Estimated by a model fitted to DFT

4H-silicon carbide, In_C–Ga_C center
functional: ML-DFT-HSE06
binding energy of the complex (Ga_C⁰ + In_C⁰ -> (Ga_C–In_C)⁰, positive if bound): 1 eV

monoclinic HfO2 (space group P21/c), Ti on Hf's site next to interstitial Cu
functional: ML-predicted DFT-HSE06
remark: shallow levels aren't counted
triple acceptor level (−2/−3) above Ev: 5.66 eV

cubic diamond (carbon), Co_C–Be_C center
functional: ML-predicted DFT-HSE06
binding energy of the complex (Be_C⁻² + Co_C⁰ -> (Be_C–Co_C)⁻², positive if bound): 0.7 eV

β-Si3N4 (space group P63/m), Hf on Si's site next to a vacancy of N
functional: estimated DFT-HSE06
binding energy of the complex (Hf_Si⁰ + V_N⁺¹ -> (Hf_Si–V_N)⁺¹, positive if bound): 1.27 eV

c-BN, substitutional Mg impurity at the B site neighboring a substitutional Zn impurity at the B site
functional: surrogate DFT-HSE06
binding energy of the complex (Fermi energy at the valence band edge, positive if bound): 0.74 eV

bixbyite yttria, N_i–Li_i center
functional: ML-predicted DFT-HSE06
binding energy of the complex (Li_i⁺¹ + N_i⁻² -> (Li_i–N_i)⁻¹, positive if bound): 0.98 eV

indium phosphide (InP), V_In–F_P center
functional: ML-DFT-HSE06
binding energy of the complex (Fermi energy at the valence band edge, positive if bound): 1.54 eV

tungstenite (tungsten disulfide) (space group P63/mmc), Ni_i–Sn_W center
functional: ML-predicted DFT-HSE06
remark: shallow levels aren't counted
acceptor level (0/−1) above Ev: 0.21 eV

Sc2O3 (space group Ia-3), As migration by the interstitial mechanism, bixbyite, charge +1
functional: ML-predicted DFT-HSE06
migration barrier: 1.48 eV

monoclinic ZrO2 (space group P21/c), Zn on Zr's site next to interstitial Na
functional: ML-DFT-HSE06
binding energy of the complex (Fermi energy at the conduction band edge, positive if bound): 1.04 eV

CaF2 (space group Fm-3m), N migration by the interstitial mechanism, fluorite-type, charge -3
functional: ML-estimated DFT-r2SCAN
migration barrier: 1.52 eV

corundum aluminum oxide, diffusion of the Nb_Al-V_Al complex, charge state -1
functional: ML-estimated DFT-HSE06
migration barrier: 2.75 eV

molybdenite (molybdenum disulphide) (space group P63/mmc), C_i–Be_i center
functional: ML-DFT-HSE06
remark: shallow levels aren't counted
double donor level (+2/+1) above Ev: 0.15 eV

wurtzite ZnO (space group P63mc), interstitial H next to interstitial Li
functional: surrogate DFT-HSE06
binding energy of the complex (neutral pair from neutral constituents, positive if bound): -0.32 eV

zinc telluride (ZnTe), S_i migration, charge state 0
functional: surrogate DFT-r2SCAN
migration barrier: 0.55 eV

zinc-blende Si0.5Ge0.5 (space group F-43m), S_Si–Pd_Ge center, an ordered alloy
functional: ML-predicted DFT-HSE06
binding energy of the complex (Pd_Ge⁻¹ + S_Si⁰ -> (Pd_Ge–S_Si)⁻¹, positive if bound): 1.31 eV

bixbyite indium(III) oxide, C_i migration, charge state +4
functional: estimated DFT-HSE06
migration barrier: 1.75 eV

ordered Hf0.5Zr0.5O2 (space group Pc), Cr_i–O_Hf center, an ordered alloy
functional: ML-DFT-HSE06
remark: shallow levels aren't counted
double donor level (+2/+1) above Ev: 2.46 eV

anatase titanium dioxide, Sn_i migration, charge state +2
functional: estimated DFT-r2SCAN
migration barrier: 1.19 eV

cadmium telluride (CdTe), F_Te–As_Te center
functional: surrogate DFT-HSE06
binding energy of the complex (Fermi energy at the conduction band edge, positive if bound): 0.35 eV

magnesium oxide (MgO), Ge_i migration, charge state -2
functional: estimated DFT-r2SCAN
migration barrier: 1.11 eV

IGZO (InGaZnO4) (space group P2/m), O_i–Zn_Ga center, an ordered alloy
functional: surrogate DFT-HSE06
binding energy of the complex (Zn_Ga⁰ + O_i⁺¹ -> (Zn_Ga–O_i)⁺¹, positive if bound): 0.47 eV

wurtzite beryllium oxide (space group P63mc), Li_i–H_i center
functional: estimated DFT-HSE06
remark: shallow levels aren't counted
transition level (+2/0) above Ev: 4.5 eV

wurtzite GaN (space group P63mc), Ge on Ga's site next to Nb on Ga's site
functional: ML-estimated DFT-HSE06
remark: shallow levels aren't counted
triple donor level (+3/+2) above Ev: 1.61 eV

hafnon (hafnium silicate), Y_Hf–Nb_Hf center
functional: ML-DFT-HSE06
binding energy of the complex (Fermi energy at the valence band edge, positive if bound): 0.11 eV

gallium arsenide (GaAs), Re_Ga–As_Ga center
functional: ML-predicted DFT-HSE06
remark: shallow levels aren't counted
double donor level (+2/+1) above Ev: 0.5 eV

low quartz (silica), Cr_i–V_O center
functional: surrogate DFT-HSE06
remark: shallow levels aren't counted
acceptor level (0/−1) above Ev: 7.1 eV

silicon (Si), Mn_i–In_Si center
functional: ML-predicted DFT-HSE06
binding energy of the complex (In_Si⁻¹ + Mn_i⁺¹ -> (In_Si–Mn_i)⁰, positive if bound): 0.71 eV

zinc-blende ZnS, Cu_i–C_Zn center
functional: estimated DFT-HSE06
binding energy of the complex (C_Zn⁺² + Cu_i⁺¹ -> (C_Zn–Cu_i)⁺³, positive if bound): -0.31 eV

zinc selenide (ZnSe), Ti_i migration, charge state 0
functional: ML-estimated DFT-r2SCAN
migration barrier: 1.11 eV

germanium (Ge), diffusion of the Ni_Ge-V_Ge complex, charge state -1
functional: estimated DFT-HSE06
migration barrier: 0.78 eV

beta-Ga2O3 (space group C2/m), N on O's site next to Sc on Ga's site
functional: surrogate DFT-HSE06
remark: shallow levels aren't counted
donor level (+1/0) above Ev: 1.71 eV